Values estimated by a neural network for possibly hypothetical materials (not first-principles results):

When the IrMn2(010) surface in Cmcm is calculated with ML-BEEF-vdW, on RPBE's structures, the E_ads(H) from BEEF-vdW is -0.45 eV.